Every entry in this file is a machine-learned estimate of what the listed functional would return, not a calculated or measured result. Some random noise has been added.

Note that the ML-predicted r2SCAN best-site segregation energy (interface minus semiconductor interior) for interstitial H where Tl meets SiGe(001) (remark: an idealized interface) is about -0.9 eV.
We report the ML-predicted r2SCAN minimum segregation energy (interface minus semiconductor interior, at the most favourable site) for interstitial Cl at the plane of contact between amorphous Si0.6Ca0.4O1.16N0.29 and SiGe(001) (remark: an idealized interface; a learned potential made the glass) as -1.6 eV.
If ML-predicted r2SCAN is used for the Ru interstitial at the Si(001) face beneath a layer of Cu (remark: an idealized interface), the resulting dopant segregation energy is -1.8 eV.
Going by ML-predicted r2SCAN, the minimum segregation energy (interface minus semiconductor interior, at the most favourable site) for the NbAu2/Si(111) heterointerface hosting a single Zn interstitial (remark: an idealized interface) should be -2.1 eV.
For N at an interstitial site at an interface site in the amorphous Hf0.5Zr0.5O1.45N0.36/Si(001) stack (remark: an idealized interface; a learned potential made the glass), we find the ML-predicted r2SCAN segregation energy to be about -1.07 eV.
The ML-predicted r2SCAN interface segregation energy for an interface between HfH2 and Si(001) containing the Be_Si substitutional defect (remark: an idealized interface) is about -2.3 eV.
